Sr₂Gd(CO₃)₂F₃ (space group Pbcn) by ML-DFT-r2SCAN => specific heat cv at 298 K 0.488 J g⁻¹ K⁻¹
TlVBr₃ (space group P6₃/mmc) by ML-r2SCAN+U+rVV10 => specific heat cv at 298 K 0.248 J g⁻¹ K⁻¹
Ho2CuSi4O12 (space group P-1) by ML-DFT-r2SCAN => specific heat cv at 298 K 0.453 J g⁻¹ K⁻¹
Nd2Ti2O7 (space group Fd-3m) by ML-DFT-r2SCAN => specific heat cv at 298 K 0.440 J g⁻¹ K⁻¹
Be₃SbPSe₈ (space group P-4n2) by ML-DFT-r2SCAN => specific heat cv at 298 K 0.350 J g⁻¹ K⁻¹
Ti₄Ga₃N (space group R-3m) by ML-DFT-r2SCAN => specific heat cv at 298 K 0.421 J g⁻¹ K⁻¹
CaTiF₆ (space group P-1) by ML-DFT-r2SCAN => specific heat cv at 298 K 0.823 J g⁻¹ K⁻¹
Sr₂SiO₃Br₂ (space group I4/m) by ML-DFT-r2SCAN => specific heat cv at 298 K 0.391 J g⁻¹ K⁻¹
SrBeOS (space group Cmc21) by ML-DFT-r2SCAN => specific heat cv at 298 K 0.534 J g⁻¹ K⁻¹
Co₁₅As₄Pd₃Se₂₇ (space group I4/mmm) by ML-r2SCAN+rVV10 => specific heat cv at 298 K 0.314 J g⁻¹ K⁻¹
ordered AgGaSe₀.₅S₁.₅ (space group C2) by ML-DFT-r2SCAN => specific heat cv at 298 K 0.347 J g⁻¹ K⁻¹
Ba₆Nb₆In₃Pd₂ (space group P4₂/mnm) by ML-DFT-r2SCAN => specific heat cv at 298 K 0.211 J g⁻¹ K⁻¹
YVMoO6 (space group P42nm) by ML-r2SCAN+U => specific heat cv at 298 K 0.521 J g⁻¹ K⁻¹
Cs₂Sn₂O₃ (space group R-3m) by ML-DFT-r2SCAN => specific heat cv at 298 K 0.280 J g⁻¹ K⁻¹
La₃In₄Pt₁₂ (space group Fd-3m) by ML-DFT-r2SCAN => specific heat cv at 298 K 0.144 J g⁻¹ K⁻¹
CaAgP (space group P6₃/mmc) by ML-DFT-r2SCAN => specific heat cv at 298 K 0.393 J g⁻¹ K⁻¹
ZrWO₄ (space group C2/m) by ML-r2SCAN+U => specific heat cv at 298 K 0.335 J g⁻¹ K⁻¹
CeCdI6 (space group P-31m) by ML-r2SCAN+rVV10 => specific heat cv at 298 K 0.193 J g⁻¹ K⁻¹
Mg3La3(BO3)5 (space group P63mc) by ML-DFT-r2SCAN => specific heat cv at 298 K 0.528 J g⁻¹ K⁻¹
MnVPO₆ (space group Pbcn) by ML-r2SCAN+U => specific heat cv at 298 K 0.652 J g⁻¹ K⁻¹
Ra₃ScIrSe₆ (space group R-3c) by ML-DFT-r2SCAN => specific heat cv at 298 K 0.196 J g⁻¹ K⁻¹
Sr₃CoNb₂O₉ (space group Pnma) by ML-r2SCAN+U => specific heat cv at 298 K 0.463 J g⁻¹ K⁻¹
Ba₂BiF₈ (space group Imm2) by ML-DFT-r2SCAN => specific heat cv at 298 K 0.391 J g⁻¹ K⁻¹
Sr₂ReP₄Cl₂O₁₃ (space group P42₁2) by ML-DFT-r2SCAN => specific heat cv at 298 K 0.484 J g⁻¹ K⁻¹